Estimates, from a fitted model

For each compound: ML-estimated band gap [electron volts]; ML-estimated formation enthalpy [eV/atom]; ML-estimated melting point [K]; ML-estimated thermal conductivity [W/m·K]
MgBi0.6Er1.4O6 | 2.83, -2.53, 1700, 2.14
In2CI2N2 | 2.48, -0.12, 800, 1.88
Na2TiO3 | 4.18, -2.68, 1300, 2.85
Mg6S5Cl2 | 4.58, -1.81, 1500, 3.29
Pd0.5Pt0.5I2O6 | 1.54, -0.41, 740, 2.33
Cu2GeSe2.1S0.9 | 1.13, -0.32, 970, 1.31
Sm0.6La0.4ClO | 4.89, -3.50, 1800, 2.16
Ir0.68Sn0.32O2 | 1.01, -1.14, 1700, 31.6